Learned estimates of DFT results for materials that may not exist:

ML-r2SCAN with HSE06 band edges predicts that Cl at the O position (ClO) in Mg<sub>3</sub>CuO<sub>4</sub> (P-43m, no. 215) (defect formation energy minimized over growth conditions) (remark: further charges may be stable) has a formation energy at the VBM for charge state 0 of 2.4 eV.

ML-r²SCAN predicts that Na5TeO6 (C2/m) has an atomization energy per atom of 3.6 eV per atom.